# Surrogate-model predictions for possibly hypothetical materials (not first-principles results)

[ML-DFT-r2SCAN] amorphous Al59Sc22Si19 oxide (remark: a learned potential made the glass): formation energy per atom (ΔEf) = -3.21 eV atom⁻¹
[ML-DFT-r2SCAN] PrIn5BAu3 (space group P4/nmm): plasma frequency = 4.50 eV
[ML-DD-RSH-CAM] KNaBNbO5 (space group Pnma), O vacancy (remark: further charges may be stable): transition level ε(0/+) measured from the VBM = 5.50 eV
[ML-r²SCAN+rVV10 with HSE06 band edges] K2AgSb (space group #63), Sr-for-K substitution (Sr(K)) (remark: further charges may be stable): transition level ε(0/+) measured from the VBM = 1.64 eV
[ML-r²SCAN+rVV10] As6Mg4Te25 (space group #12): E_f = -0.15 eV atom⁻¹
[ML-r²SCAN+rVV10] Cs2LiPaSe4 (space group #10): effective mass of a hole (m*h) = 1.24 m_e
[ML-DFT-r2SCAN] Sc2Al3K2 (space group C2/m): intrinsic resistivity at 300 K = 53 micro-ohm cm
[ML-DFT-r2SCAN] SrAl2SnO3N2 (space group #81): ε∞ = 3.67
[ML-DFT-r2SCAN] Y3CuInS7 (space group #173) (remark: without LO-TO splitting): highest phonon wavenumber at q = 0 (without LO–TO splitting) = 362 1/cm
[ML-r²SCAN+rVV10 with HSE06 band edges] PdSb2 (110)/Li3TaO4 (001) (remark: this method failed a lab check): electron barrier height = 2.50 eV
[ML-r²SCAN with HSE06 band edges] BeAs2 (space group #15), C-for-As substitution (C(As)) (remark: further charges may be stable): transition level ε(-/0) measured from the VBM = 0.01 eV
[ML-r²SCAN+rVV10 with HSE06 band edges] film of CuZn (110) on α-cristobalite-type SiO2 (001): electron barrier height = 3.36 eV